# Estimates from a network trained on simulations for known or invented materials (not simulated directly)

## Zr6Mn6V6Si5 (space group P312), V and Mn on each other's sites, charge: 0
ML-r2SCAN results
total energy change on exchanging the positions of two nearby atoms: 0.01 eV

## Ta2O5-BaO-Al2O3 glass (40 mol% BaO and 12.8 mol% Al2O3, balance Ta2O5)
ML-r2SCAN+rVV10 results
remark: a learned potential made the glass
formation energy relative to the pure elements: -3.18 eV per atom

## Sb51Ge49 glass
ML-r2SCAN+rVV10 results
remark: a learned potential made the glass
mass density ρm: 5.67 g/cm³

## CuNiPdO4 (space group Imma), (110) surface
ML-r2SCAN results
surface energy σ: 1.16 J/m2